Properties predicted by machine learning.

ML-r²SCAN predicts that ErMgSn (space group I4/mmm) has an elastic constant C13 of 25 GPa. ML-r²SCAN shifted to the HSE06 gap predicts that Mn2Te9RhS18O9 (space group P2/c, #13) has a photon energy hν at the 10 per micron onset of direct absorption of 1.84 eV. ML-r²SCAN+rVV10 gives BiSeBr (space group Pnma) (at 300 K) a median free path ℓ of the phonons that carry heat of 12.1 nm. ML-r²SCAN+rVV10 gives Mg4Te3S (space group P3m1) a cohesive energy (E_coh) of 3.36 eV/atom. ML-r²SCAN predicts that Hf2LiNiPd2Al3 (space group Amm2, #38) has an elastic constant C12 of 122 GPa. ML-r²SCAN gives La2Rh2Ir3 (space group C2/m) an elastic constant C44 of 64.1 GPa. ML-r²SCAN gives V5NbAu4 (space group P4/mmm, #123) a cohesive energy (E_coh) of 4.48 eV/atom. ML-HSE gives CsY(CO3)2 (space group C2/c, #15) a predicted minimum direct band gap of 6.09 eV. ML-r²SCAN+rVV10 predicts that Al6Zn3Sn3As4Cl8 (space group Pna21, #33) has a cell volume per atom of 26.0 Å^3/atom. ML-r²SCAN gives Pt6InGa (space group P4/mmm) a product of resistivity and mean free path of 11.0 ×10⁻¹⁶ Ω m². ML-r²SCAN+rVV10 gives a Cu3Au(111)/ReO3(110) (rhenium trioxide structure) stack (remark: this method failed a lab check) an angle of contact of 121 °. ML-r²SCAN predicts that CaSc2Ga4Au15 (space group P1, #1) has an rms band velocity at the Fermi level of 5.90 ×10⁵ m/s. ML-r²SCAN gives Mg4Cu3Ir2Pd5Pt5 (space group P-3m1) a spin-orbit-corrected cohesive energy E_coh of 4.49 eV/atom. ML-HSE gives Sb2SiO5 (space group Cmc21) a birefringence of 0.097. ML-r²SCAN gives Ca4Ag3Ba (space group P4/mmm, #123) a best-axis ρλ of 15.0 ×10⁻¹⁶ Ω m². ML-r²SCAN predicts that Ti3Pd4Bi4 (space group Pmn21, #31) has a strongest infrared line wavenumber of 200 cm-1.